# Predictions of a model fitted to DFT for materials that may not exist

We ran ML-r²SCAN+U on Ca2CoAmO6 (P2_1/c, #14) and found that its mean-field ordering temperature is 104 K.
We ran ML-r²SCAN+U on YCoF6 (C2, #5) and found that its elastic modulus c66 is 23.7 GPa.
We ran ML-r²SCAN on InPtPd6 (P4/mmm, #123) and found that its mean atomic volume is 15.5 A^3/atom.
When P6_3/mmc Mg(10-10)/Pnma YCuS2(100) is calculated with ML-r²SCAN+rVV10 with HSE06 band edges (remark: this method failed a lab check), the EF − Ev at the interface is 2.18 eV.